Machine-learning estimates, not calculations

Cmc2_1 WP2(021)/Fm-3m Co(111) junction | surrogate r2SCAN+rVV10 | work of separation 3.2 J/m^2